Estimated by a model fitted to DFT

Tc (0001) [P63/mmc]/KMgF3 (100) [Pm-3m] junction; estimated r2SCAN+rVV10 (remark: this method failed a lab check: work of separation); work of separation (WoS) 0.71 J m⁻²
Os (0001) [P63/mmc]/Li (111) [Im-3m] junction; estimated r2SCAN+rVV10; work of separation (WoS) 2.73 J m⁻²
NiB (111) [Cmcm]/Pd3Sn (100) [Pm-3m] junction; estimated r2SCAN+rVV10; work of separation (WoS) 3.67 J m⁻²
Ta6S (10-1) [C2/c]/Ti2O (0001) [P-3m1] junction; estimated r2SCAN+rVV10; work of separation (WoS) 4.13 J m⁻²